Values estimated by a neural network for real and hypothetical materials (not simulated directly).

With ML-DFT-r2SCAN, we obtain for SrTiGa$_{2}$ (space group R$\bar{3}$m) an optical reflectivity R at 633 nm of 49.5 %.
Calculations on Se5GaI2 (space group I4/mmm) with ML-DFT-r2SCAN yield a density of states at the Fermi energy of 0.254 per eV per atom.
With ML-r2SCAN+rVV10 shifted to the HSE06 gap, we obtain for Rb$_{2}$PdPtS$_{3}$ (space group Pnma) an optical absorption coefficient for vertical transitions at a wavelength of 589 nm of 3.8 per μm.
With ML-r2SCAN+rVV10 shifted to the HSE06 gap, we obtain for ordered K$_{4.5}$Na$_{0.5}$Np$_{3}$AuSe$_{3}$S$_{6}$ (space group C2/m) a n(0) of 2.42.
Calculations on FeY$_{2}$O$_{4}$ (space group C2) with ML-r2SCAN+U and PBEsol+U yield a wavenumber ν̃ of the most intense IR line of 306 1/cm.
Calculations on ZrSrPtIn (space group I$\bar{4}$m2) with ML-DFT-r2SCAN yield an unscreened Drude plasma frequency ħω_p of 3.01 eV.
With ML-DFT-r2SCAN, we obtain for CaAg$_{3}$Si$_{2}$ (space group C2/m) a cohesive energy of the solid of 3.54 eV/atom.
With ML-r2SCAN+U shifted to the HSE06 gap, we obtain for MgCdCoMo$_{2}$F$_{16}$ (space group P2$_{1}$2$_{1}$2$_{1}$) a photon energy at which the direct absorption coefficient reaches 10 μm⁻¹ of 5.18 eV.